# Properties predicted by machine learning for materials that may not exist (not first-principles results)

Compound; Symmetry; System; Theory; Remark; Formation energy with Fermi level at valence band top (charge +1) [eV]
BeCdSe2; Pmn21; Se on Cd's site, in the growth that favours it most; ML-r2SCAN+rVV10 with HSE06 band edges; further charges may be stable; 0.97